Tb7GdAu8O32 (terbium gadolinium gold oxide) in No. 1 was studied in ML-r2SCAN+U, where its average phonon frequency equals 350 cm-1.
Within ML-DFT (r2SCAN), Li2BaSnS4 (lithium barium tin sulfide) in No. 121 is found to have an average phonon frequency of 211 cm-1.
Within ML-DFT (r2SCAN), K2La3Nb3O13 in I-42d is found to have an average phonon frequency of 318 cm-1.
BaCaFeSe3 (barium calcium iron selenide) in No. 63 was studied in ML-r2SCAN+rVV10, where its average phonon frequency equals 133 cm-1.
Within ML-r2SCAN+U, TiNb2O4 (titanium niobium oxide) in No. 166 is found to have an average phonon frequency of 360 cm-1.
Within ML-DFT (r2SCAN), NiNaCsTe6O14 in No. 148 is found to have an average phonon frequency of 311 cm-1.
Within ML-DFT (r2SCAN), ZnAg2 intermetallic in No. 165 is found to have an average phonon frequency of 109 cm-1.
HgBe4Te5 (mercury beryllium telluride) in No. 82 was studied in ML-DFT (r2SCAN), where its average phonon frequency equals 235 cm-1.
Rb2NiPu3O12 (rubidium nickel plutonium oxide) in No. 74 was studied in ML-r2SCAN+U, where its average phonon frequency equals 300 cm-1.
H5C2N9O in No. 63 was studied in ML-DFT (r2SCAN), where its average phonon frequency equals 1035 cm-1.
Pb2La2LiIO9 in No. 9 was studied in ML-DFT (r2SCAN), where its average phonon frequency equals 295 cm-1.
Within ML-r2SCAN+U, CuFeO2 in R-3m is found to have an average phonon frequency of 326 cm-1.